Estimates, from a fitted model

# ML-estimated band-gap energy [electron volts]; ML-estimated thermal conductivity [W/(m K)]; ML-estimated bulk modulus [GPa]; ML-estimated melting temperature T_m [K]
In4Pb7Se13 | 0.63, 0.68, 47.8, 1083
Cu0.15Bi0.8Sb1.2Se3 | 0.81, 0.57, 34.9, 862
Lu0.94Pr0.06PO4 | 8.53, 7.1, 165, 1930
LuKO2 (R-3m) | 5.98, 5.9, 91, 2240
AsHgRb | 0.17, 1.43, 28.7, 825
CsY0.92Al0.08CdSe3 | 2.51, 0.73, 25.1, 1365
KNaO0.18S0.82 | 3.02, 1.63, 27.5, 1034
KSbSe2O8 | 4.02, 2.16, 25.8, 904
Ca4Cd0.08Pb0.92N4 | 1.34, 2.64, 78, 1458
In4Se2.97S0.03 | 0.65, 0.76, 32.3, 879
Ga5Hg4RbS12 | 2.56, 0.82, 37.0, 1096
Rb2ZnGe3S8 | 3.23, 1.03, 23.3, 956
Li3La0.75Nd0.25As2 | 0.89, 2.25, 52, 1526
In8S6.27Te8.73 | 1.21, 0.88, 30.9, 987
Se0.9S0.1 | 1.96, 1.08, 14.8, 467
Pr2TeS6 | 1.82, 1.39, 48.5, 1331